Estimates for ideal, clean interfaces

compound, functional, remark, work of separation [J/m²]
Pd(111) on TaSi2(10−11) (C40 structure), ML-predicted r2SCAN+rVV10, "this method has passed no lab check, and failed one on pairs that react", 4.27
Pd3Sn(111)/Co2MnGa(110) stack, ML-predicted r2SCAN+rVV10, -, 3.45
TaP(001)/cubic GaN(110) stack, ML-predicted r2SCAN+rVV10, this method failed a lab check: work of separation, 3.68
Na(110)/tetragonal HfO2(100) stack, ML-predicted r2SCAN+rVV10, this method failed a lab check: work of separation, 0.72
MgB2(10-10)/PdSe2(001) stack, ML-predicted r2SCAN+rVV10, this method failed a lab check: work of separation, 1.64
TaAs(001)/TiAl(001) stack, ML-predicted r2SCAN+rVV10, -, 3.53
Pm-3m PrHg(111) on Pm-3m SrHg(111), ML-predicted r2SCAN+rVV10, -, 2.01
Zr(0001)/Ca3WO6(001) stack, ML-predicted r2SCAN+rVV10, this method failed a lab check: work of separation, 2.31
Ge(111)/RbHoS2(0001) stack, ML-predicted r2SCAN+rVV10, -, 0.32
Zr3Si(100)/TbMg(100) stack, ML-predicted r2SCAN+rVV10, -, 2.68
PtS(110)/HfSe2(0001) stack, ML-predicted r2SCAN+rVV10, -, 0.44
monoclinic MoO2(010)/SrTe(100) stack, ML-predicted r2SCAN+rVV10, this method failed a lab check: work of separation, 0.67
TaAs(001)/Pd7Se2(001) stack, ML-predicted r2SCAN+rVV10, -, 3.94
CoGa3(100)/ScPdSb(100) stack, ML-predicted r2SCAN+rVV10, this method failed a lab check: work of separation, 2.19
I41md TaP(103) on P4/mbm Hf3Si2(110), ML-predicted r2SCAN+rVV10, -, 3.67
cubic La(110)/Si3Ge(112) [diamond structure (110)] stack, ML-predicted r2SCAN+rVV10, this method failed a lab check: work of separation, 3.12